# Approximate values from a learned model for real and hypothetical materials

[ML-r2SCAN+rVV10] amorphous Si56B28P16 oxide (remark: a learned potential made the glass): formation energy = -2.73 eV atom⁻¹
[ML-r2SCAN+rVV10] amorphous Ge18Te82 (remark: a learned potential made the glass): formation energy = 0.09 eV atom⁻¹
[ML-r2SCAN+rVV10] a-Se-Ge-Si-Te (26 at.% Ge, 22 at.% Si and 10 at.% Te, balance Se) (remark: a learned potential made the glass): formation energy = -0.16 eV atom⁻¹
[ML-DFT-r2SCAN] a-Fe-Si-B (25 at.% Si and 19 at.% B, balance Fe) (remark: a learned potential made the glass): formation energy = -0.04 eV atom⁻¹
[ML-r2SCAN+rVV10] a-(Hf0.37Si0.3Ti0.17Zr0.16)O2 (remark: a learned potential made the glass): formation energy = -3.40 eV atom⁻¹
[ML-r2SCAN+rVV10] amorphous lanthanum tantalum zirconium oxide (La0.62Ta0.34Zr0.04O1.86) (remark: a learned potential made the glass): formation energy = -3.56 eV atom⁻¹
[ML-r2SCAN+rVV10] amorphous tellurium germanium aluminum oxide (Te0.59Ge0.25Al0.16O1.92) (remark: a learned potential made the glass): formation energy = -1.53 eV atom⁻¹
[ML-r2SCAN+rVV10] a-Si-Li-H (40 at.% Li and 14 at.% H, balance Si, density 2.102 g/cm³) (remark: a learned potential made the glass): formation energy = -0.10 eV atom⁻¹
[ML-r2SCAN+rVV10] a-O-H (19 at.% H, balance O, density 2.359 g/cm³) (remark: a learned potential made the glass): formation energy = -0.64 eV atom⁻¹
[ML-r2SCAN+rVV10] amorphous strontium silicon tantalum oxide (Sr0.5Si0.41Ta0.09O1.545) (remark: a learned potential made the glass): formation energy = -3.22 eV atom⁻¹
[ML-r2SCAN+rVV10] a-PTeON (19.6 at.% P, 18.1 at.% Te, 16.2 at.% O and 46.1 at.% N) (remark: a learned potential made the glass): formation energy = -0.80 eV atom⁻¹
[ML-r2SCAN+rVV10] a-(Ba0.7Mg0.3)O (remark: a learned potential made the glass): formation energy = -2.81 eV atom⁻¹
[ML-r2SCAN+rVV10] amorphous Ta81Bi14W3Ti2 oxide (remark: a learned potential made the glass): formation energy = -2.85 eV atom⁻¹
[ML-r2SCAN+rVV10] a-Se-Sb (3 at.% Sb, balance Se) (remark: a learned potential made the glass): formation energy = 0.08 eV atom⁻¹
[ML-r2SCAN+rVV10] amorphous Si68Co32 oxynitride with 50% N (remark: a learned potential made the glass): formation energy = -1.68 eV atom⁻¹
[ML-r2SCAN+rVV10] amorphous yttrium zirconium scandium niobium oxide (Y0.3Zr0.28Sc0.26Nb0.16O1.8) (remark: a learned potential made the glass): formation energy = -3.63 eV atom⁻¹
[ML-r2SCAN+rVV10] a-Se-Ga-Sb (29 at.% Ga and 16 at.% Sb, balance Se) (remark: a learned potential made the glass): formation energy = -0.45 eV atom⁻¹
[ML-r2SCAN+rVV10] amorphous As24Sb31Ga37Al8 (remark: a learned potential made the glass): formation energy = -0.13 eV atom⁻¹
[ML-r2SCAN+rVV10] amorphous Si25C43N22B10 at 2.530 g/cm³ (remark: a learned potential made the glass): formation energy = -0.08 eV atom⁻¹
[ML-r2SCAN+rVV10] amorphous silicon tantalum phosphorus oxide (Si0.45Ta0.31P0.24O2.275) (remark: a learned potential made the glass): formation energy = -2.80 eV atom⁻¹
[ML-r2SCAN+rVV10] a-Si:H (6 at.% H, density 2.188 g/cm³) (remark: a learned potential made the glass): formation energy = 0.27 eV atom⁻¹
[ML-r2SCAN+rVV10] amorphous S84Mg16 oxide (remark: a learned potential made the glass): formation energy = -1.88 eV atom⁻¹
[ML-DFT-r2SCAN] a-N-B-Ti (31 at.% B and 5 at.% Ti, balance N) (remark: a learned potential made the glass): formation energy = -0.96 eV atom⁻¹
[ML-DFT-r2SCAN] Fe-Nb-B metallic glass (16 at.% Nb and 11 at.% B, balance Fe) (remark: a learned potential made the glass): formation energy = 0.10 eV atom⁻¹
[ML-r2SCAN+rVV10] amorphous tin indium gallium zinc oxide (Sn0.31In0.3Ga0.2Zn0.19O1.56) (remark: a learned potential made the glass): formation energy = -1.78 eV atom⁻¹
[ML-r2SCAN+rVV10] a-Sc-H (33 at.% H, balance Sc, density 1.923 g/cm³) (remark: a learned potential made the glass): formation energy = -0.37 eV atom⁻¹
[ML-r2SCAN+rVV10] a-BGaON (30.9 at.% B, 14.5 at.% Ga, 27.3 at.% O and 27.3 at.% N) (remark: a learned potential made the glass): formation energy = -1.50 eV atom⁻¹
[ML-r2SCAN+rVV10] Sr-As metallic glass (14 at.% As, balance Sr) (remark: a learned potential made the glass): formation energy = -0.24 eV atom⁻¹
[ML-r2SCAN+rVV10] amorphous Ag35Ge3Ga9Se53 (remark: a learned potential made the glass): formation energy = -0.20 eV atom⁻¹
[ML-r2SCAN+rVV10] amorphous Zr41Si35Hf12La12 oxide (remark: a learned potential made the glass): formation energy = -3.44 eV atom⁻¹
[ML-DFT-r2SCAN] Mo-Zr-Ni metallic glass (40 at.% Zr and 15 at.% Ni, balance Mo) (remark: a learned potential made the glass): formation energy = 0.08 eV atom⁻¹
[ML-r2SCAN+rVV10] amorphous zirconium silicon tungsten oxide (Zr0.53Si0.34W0.13O2.13) (remark: a learned potential made the glass): formation energy = -3.16 eV atom⁻¹